Values estimated by a neural network for known or invented materials

orthorhombic CrK3Sc2 (No. 65) / ML-r2SCAN (remark: probably metallic, and in good metals electrons carry most of the heat) / minimum lattice thermal conductivity: 0.35 W/(m K)
Zr2CuZn (P21/m) / ML-r2SCAN (remark: probably metallic, and in good metals electrons carry most of the heat) / minimum lattice thermal conductivity: 0.73 W/(m K)
orthorhombic Al4C3GeNd3Ni24 (No. 17) / ML-r2SCAN (remark: probably metallic, and in good metals electrons carry most of the heat) / minimum lattice thermal conductivity: 1.3 W/(m K)
orthorhombic Cd2Hg4Mg3Se9 (No. 25) / ML-r²SCAN+rVV10 / minimum lattice thermal conductivity: 0.39 W/(m K)
rhombohedral In2KMn2Sc2Zr5 (No. 160) / ML-r2SCAN (remark: probably metallic, and in good metals electrons carry most of the heat) / minimum lattice thermal conductivity: 0.61 W/(m K)
orthorhombic Ge3La9Pd9Si7 (No. 65) / ML-r2SCAN (remark: probably metallic, and in good metals electrons carry most of the heat) / minimum lattice thermal conductivity: 0.67 W/(m K)
triclinic H2O6Se2Sr (No. 2) / ML-r²SCAN+rVV10 / minimum lattice thermal conductivity: 0.80 W/(m K)
triclinic F12Ir2Mg (No. 2) / ML-r²SCAN+U+rVV10 / minimum lattice thermal conductivity: 0.68 W/(m K)
tetragonal Ba3FFeO4 (No. 140) / ML-r²SCAN+U / minimum lattice thermal conductivity: 0.82 W/(m K)
AgPdTe4 (P2/m) / ML-r²SCAN+rVV10 (remark: probably metallic, and in good metals electrons carry most of the heat) / minimum lattice thermal conductivity: 0.43 W/(m K)
Mg14CdMnO16 (P4/mmm) / ML-r²SCAN+U / minimum lattice thermal conductivity: 2.4 W/(m K)
monoclinic AlF12Y3 (No. 3) / ML-r2SCAN / minimum lattice thermal conductivity: 1.2 W/(m K)
Y4SiC2 (Cmcm) / ML-r2SCAN (remark: probably metallic, and in good metals electrons carry most of the heat) / minimum lattice thermal conductivity: 1.0 W/(m K)
monoclinic SrBr2·2H2O (No. 15) / ML-r2SCAN / minimum lattice thermal conductivity: 0.64 W/(m K)
monoclinic PS5Y5 (No. 12) / ML-r2SCAN (remark: probably metallic, and in good metals electrons carry most of the heat) / minimum lattice thermal conductivity: 0.9 W/(m K)
ZrV2O7 (R-3) / ML-r2SCAN / minimum lattice thermal conductivity: 0.8 W/(m K)
monoclinic O5Sr2Te (No. 15) / ML-r2SCAN / minimum lattice thermal conductivity: 1.1 W/(m K)
AlAu4 (I4/m) / ML-r2SCAN (remark: probably metallic, and in good metals electrons carry most of the heat) / minimum lattice thermal conductivity: 0.50 W/(m K)
monoclinic MnNd4S8Zn (No. 8) / ML-r²SCAN+rVV10 / minimum lattice thermal conductivity: 0.68 W/(m K)
BaI2 (Pnma) / ML-r²SCAN+rVV10 / minimum lattice thermal conductivity: 0.25 W/(m K)
monoclinic As4SSbSc8 (No. 12) / ML-r²SCAN+rVV10 (remark: probably metallic, and in good metals electrons carry most of the heat) / minimum lattice thermal conductivity: 0.9 W/(m K)
rhombohedral CaMg2Pd4Y (No. 166) / ML-r2SCAN (remark: probably metallic, and in good metals electrons carry most of the heat) / minimum lattice thermal conductivity: 0.61 W/(m K)
tetragonal BiCu4Sr5 (No. 123) / ML-r2SCAN (remark: probably metallic, and in good metals electrons carry most of the heat) / minimum lattice thermal conductivity: 0.41 W/(m K)
tetragonal Ag3GaGe4 (No. 139) / ML-r2SCAN (remark: probably metallic, and in good metals electrons carry most of the heat) / minimum lattice thermal conductivity: 0.50 W/(m K)